ML estimates.

In0.125Al0.875As0.0625P0.9375/In0.125Al0.5625Ga0.3125P on AlP(001) by ML-HSE06 with spin–orbit coupling (remark: this method failed a lab check) → valence-band offset (first layer minus the second layer) -0.12 eV
AlGaAs (Al content 43.75%)/ZnSTe (Te content 56.25%) heterojunction on Ge(110) by ML-HSE06 with spin–orbit coupling (remark: this method failed a lab check) → valence-band offset (first layer minus the second layer) 0.12 eV
In0.625Al0.375P/In0.1875Al0.3125Ga0.5As on GaAs0.8125P0.1875(001) by ML-HSE06 with spin–orbit coupling (remark: this method failed a lab check) → valence-band offset (first layer minus the second layer) -0.54 eV
In₀.₃₇₅Ga₀.₆₂₅As₀.₅₆₂₅P₀.₄₃₇₅/GaAs heterojunction on GaSb(001) by ML-HSE06 with spin–orbit coupling (remark: this method failed a lab check) → valence-band offset (first layer minus the second layer) -0.19 eV
CdMgTe (Cd content 62.5%)/ZnCdTe (Zn content 43.75%) heterojunction on CdTe(110) by ML-HSE06 with spin–orbit coupling (remark: this method failed a lab check) → valence-band offset (first layer minus the second layer) -0.32 eV
InAs/In₀.₆₂₅Ga₀.₃₇₅As₀.₆₂₅Sb₀.₃₇₅ heterojunction on GaSb(001) by ML-HSE06 with spin–orbit coupling (remark: this method failed a lab check) → valence-band offset (first layer minus the second layer) -0.31 eV
Al0.125Ga0.875Sb/In0.1875Ga0.8125Sb on AlSb(110) by ML-HSE06 with spin–orbit coupling (remark: this method failed a lab check) → valence-band offset (first layer minus the second layer) -0.07 eV
AlGaAs (Al content 93.75%)/InGaP (In content 12.5%) heterojunction on Al₀.₁₂₅Ga₀.₈₇₅P(001) by ML-HSE06 with spin–orbit coupling (remark: this method failed a lab check) → valence-band offset (first layer minus the second layer) 0.09 eV
AlAsSb (Sb content 25%)/GaAsSb (Sb content 31.25%) heterojunction on Ge(110) by ML-HSE06 with spin–orbit coupling (remark: this method failed a lab check) → valence-band offset (first layer minus the second layer) -0.57 eV
GaAs/Hg0.3125Zn0.6875S0.9375Se0.0625 on Ge(110) by ML-HSE06 with spin–orbit coupling (remark: this method failed a lab check) → valence-band offset (first layer minus the second layer) 1.07 eV
ZnSe/In₀.₀₆₂₅Al₀.₄₃₇₅Ga₀.₅As heterojunction on AlAs₀.₉₃₇₅P₀.₀₆₂₅(001) by ML-HSE06 with spin–orbit coupling (remark: this method failed a lab check) → valence-band offset (first layer minus the second layer) -0.73 eV
In₀.₁₈₇₅Al₀.₃₇₅Ga₀.₄₃₇₅As/In₀.₀₆₂₅Al₀.₉₃₇₅As₀.₇₅P₀.₂₅ heterojunction on GaAs(001) by ML-HSE06 with spin–orbit coupling (remark: this method failed a lab check) → valence-band offset (first layer minus the second layer) 0.49 eV
In₀.₃₇₅Ga₀.₆₂₅As₀.₇₅P₀.₂₅/InGaP (In content 31.25%) heterojunction on GaAs(001) by ML-HSE06 with spin–orbit coupling (remark: this method failed a lab check) → valence-band offset (first layer minus the second layer) 0.42 eV
ZnTe/MgSe heterojunction on InP(001) by ML-HSE06 with spin–orbit coupling (remark: this method failed a lab check) → valence-band offset (first layer minus the second layer) 1.97 eV
InGaAs (In content 31.25%)/InAlAs (In content 50%) heterojunction on GaAs(001) by ML-HSE06 with spin–orbit coupling (remark: this method failed a lab check) → valence-band offset (first layer minus the second layer) 0.24 eV
InGaAs (In content 37.5%)/In₀.₆₈₇₅Al₀.₃₁₂₅As₀.₈₇₅Sb₀.₁₂₅ heterojunction on InP(001) by ML-HSE06 with spin–orbit coupling (remark: this method failed a lab check) → valence-band offset (first layer minus the second layer) -0.05 eV
In₀.₃₁₂₅Ga₀.₆₈₇₅As₀.₁₂₅Sb₀.₈₇₅/HgCdSe (Hg content 43.75%) heterojunction on InAs(110) by ML-HSE06 with spin–orbit coupling (remark: this method failed a lab check) → valence-band offset (first layer minus the second layer) 1.08 eV
Zn0.125Mg0.875S/Al0.75Ga0.25As0.875P0.125 on In0.125Ga0.875As(001) by ML-HSE06 with spin–orbit coupling (remark: this method failed a lab check) → valence-band offset (first layer minus the second layer) -2.05 eV
AlGaSb (Al content 75%)/InP heterojunction on In₀.₂₅Al₀.₇₅Sb(001) by ML-HSE06 with spin–orbit coupling (remark: this method failed a lab check) → valence-band offset (first layer minus the second layer) 0.37 eV
Al₀.₈₇₅Ga₀.₁₂₅As₀.₅₆₂₅P₀.₄₃₇₅/GaSb heterojunction on InP(001) by ML-HSE06 with spin–orbit coupling (remark: this method failed a lab check) → valence-band offset (first layer minus the second layer) -1.28 eV
In₀.₄₃₇₅Al₀.₅₆₂₅As₀.₅₆₂₅Sb₀.₄₃₇₅/AlSb heterojunction on GaSb(001) by ML-HSE06 with spin–orbit coupling (remark: this method failed a lab check) → valence-band offset (first layer minus the second layer) -0.12 eV
In₀.₄₃₇₅Al₀.₅Ga₀.₀₆₂₅As/GaAs heterojunction on InP(001) by ML-HSE06 with spin–orbit coupling (remark: this method failed a lab check) → valence-band offset (first layer minus the second layer) -0.44 eV
InPSb (Sb content 18.75%)/InAsP (P content 12.5%) heterojunction on In₀.₇₅Al₀.₂₅P(001) by ML-HSE06 with spin–orbit coupling (remark: this method failed a lab check) → valence-band offset (first layer minus the second layer) -0.03 eV
In₀.₆₈₇₅Al₀.₀₆₂₅Ga₀.₂₅P/GaAsSb (Sb content 37.5%) heterojunction on Ge(110) by ML-HSE06 with spin–orbit coupling (remark: this method failed a lab check) → valence-band offset (first layer minus the second layer) -0.95 eV